According to ML-DFT (r2SCAN), Rh$_3$OsSi$_4$ in C2, monoclinic has a ħω_p (r²SCAN) of 2.64 eV.